Neural-network predictions (not simulated directly):

the molybdenum oxide MoO$_{3}$ (C2/c) was studied in ML-DFT (r2SCAN), where its high-frequency relative permittivity equals 5.08.